Estimated by a model fitted to DFT

[surrogate r²SCAN+rVV10] ruthenium(0001) on a silicon carbide (11−20) (4H structure) substrate (remark: this method failed its lab check): ideal work of separation = 4.1 J m-2